P63mc AlN (10-10) grown on Fm-3m ZrO2 (110)
functional: ML-r2SCAN+rVV10
remark: this method failed a lab check
interface separation energy: 2.25 J/m²

Pbcn Mo2C (010) grown on Pmn21 AgCu2PS4 (010)
functional: ML-r2SCAN+rVV10
remark: this method failed a lab check
interface separation energy: 2.44 J/m²

Pm-3m KHgF3 (100) grown on Fd-3m ZnCr2O4 (110)
functional: ML-r2SCAN+rVV10
remark: this method failed a lab check
interface separation energy: 2.06 J/m²

Pm-3m BaNbO3 (111) grown on Im-3m Mo (111)
functional: ML-r2SCAN+rVV10
remark: this method failed a lab check
interface separation energy: 3.22 J/m²

P-421c Pd4Se (001) grown on C2/c GdNbO4 (110)
functional: ML-r2SCAN+rVV10
remark: this method failed a lab check
interface separation energy: 1.35 J/m²

C2/m Nb2Se (001) grown on P63/mmc WSe2 (0001)
functional: ML-r2SCAN+rVV10
remark: this method failed a lab check
interface separation energy: 0.49 J/m²

Fm-3m Li2S(110) on P63/mmc MoSe2(0001)
functional: ML-r2SCAN+rVV10
remark: this method failed a lab check
interface separation energy: 0.28 J/m²

Pm-3m LuPd (110) grown on Cmce KO (111)
functional: ML-r2SCAN+rVV10
remark: this method failed a lab check
interface separation energy: 0.79 J/m²